tetragonal SrY2Pt2 (P4/mbm) | ML-r²SCAN | imaginary dielectric function ε2 (interband only) at 5 eV 7.23
rhombohedral La8Hf3Se4F (R-3m) | ML-r2SCAN+rVV10 | imaginary dielectric function ε2 (interband only) at 5 eV 6.24
rhombohedral Nb2V2SiSnPd2 (R-3m) | ML-r²SCAN | imaginary dielectric function ε2 (interband only) at 5 eV 9.9
hexagonal Mg6Sc12Co2Ag5Pt (P-62m) | ML-r²SCAN | imaginary dielectric function ε2 (interband only) at 5 eV 5.66
V2SiSe5 (R-3m) | ML-r2SCAN+rVV10 | imaginary dielectric function ε2 (interband only) at 5 eV 8.8
orthorhombic ScZr2Sb3 (Immm) | ML-r²SCAN | imaginary dielectric function ε2 (interband only) at 5 eV 10.1
tetragonal RhPdSn4 (P4/mmm) | ML-r²SCAN | imaginary dielectric function ε2 (interband only) at 5 eV 8.25
tetragonal Ti2TeGa2 (P4/mbm) | ML-r²SCAN | imaginary dielectric function ε2 (interband only) at 5 eV 12.0